1. O-terminated diamond(001) covered by Pd3B: ML-r2SCAN with HSE06 band edges (remark: this method failed a lab check) φ_Bn 2.8 eV
2. GaN(000-1) covered by Hf3Ge2: ML-r2SCAN with HSE06 band edges (remark: this method failed a lab check) φ_Bn 0.9 eV
3. GaN(10-10) covered by C49-TiSi2: ML-r2SCAN with HSE06 band edges (remark: this method failed a lab check) φ_Bn 0.6 eV
4. In2AsP(110) covered by PtIn2: ML-r2SCAN with HSE06 band edges (remark: this method failed a lab check) φ_Bn 0.0 eV
5. AlGaN2(10-10) covered by V3Si: ML-r2SCAN with HSE06 band edges (remark: this method failed a lab check) φ_Bn 1.6 eV
6. Y5Ge3 on SiGe(110): ML-r2SCAN with HSE06 band edges (remark: this method failed a lab check) φ_Bn 0.5 eV
7. Hf3Ge2 on SiGe(001): ML-r2SCAN with HSE06 band edges (remark: this method failed a lab check) φ_Bn 0.5 eV
8. 6H-SiC(000-1) covered by ScCo: ML-r2SCAN with HSE06 band edges (remark: this method failed a lab check) φ_Bn 1.4 eV
9. VPt3 on O-terminated diamond(111): ML-r2SCAN with HSE06 band edges (remark: this method failed a lab check) φ_Bn 3.5 eV
10. β-Ga2O3(001) covered by TiAl3: ML-r2SCAN with HSE06 band edges (remark: this method failed a lab check) φ_Bn -0.1 eV
11. InAlAs2(001) covered by GdB6: ML-r2SCAN with HSE06 band edges (remark: this method failed a lab check; 4f levels left out) φ_Bn 0.3 eV
12. O-terminated diamond(110) covered by Pb: ML-r2SCAN with HSE06 band edges (remark: this method failed a lab check) φ_Bn 3.7 eV
13. YPb3 on GaN(10-10): ML-r2SCAN with HSE06 band edges (remark: this method failed a lab check) φ_Bn 0.8 eV
14. Re2P on diamond(001): ML-r2SCAN with HSE06 band edges (remark: this method failed a lab check) φ_Bn 4.4 eV
15. Ge(111) covered by Nb4N5: ML-r2SCAN with HSE06 band edges (remark: this method failed a lab check) φ_Bn 0.7 eV
16. Ge(001) covered by MgLa: ML-r2SCAN with HSE06 band edges (remark: this method failed a lab check) φ_Bn 0.3 eV
17. ZnO(10-10) covered by YTe: ML-r2SCAN with HSE06 band edges (remark: this method failed a lab check) φ_Bn -0.2 eV
18. CdTe(001) covered by LaPd5: ML-r2SCAN with HSE06 band edges (remark: this method failed a lab check) φ_Bn 0.2 eV
19. Si(001) covered by Ca2In: ML-r2SCAN with HSE06 band edges (remark: this method failed a lab check) φ_Bn 0.2 eV
20. NbGe2 on β-Ga2O3(100): ML-r2SCAN with HSE06 band edges (remark: this method failed a lab check) φ_Bn 0.7 eV
21. ZnO(000-1) covered by W2B: ML-r2SCAN with HSE06 band edges (remark: this method failed a lab check) φ_Bn 0.0 eV
22. InAlP2(001) covered by LaGe: ML-r2SCAN with HSE06 band edges (remark: this method failed a lab check) φ_Bn 0.8 eV
23. SiGe(110) covered by Ti5Sn3: ML-r2SCAN with HSE06 band edges (remark: this method failed a lab check) φ_Bn 0.6 eV
24. AlSb(001) covered by TiCu: ML-r2SCAN with HSE06 band edges (remark: this method failed a lab check) φ_Bn 0.9 eV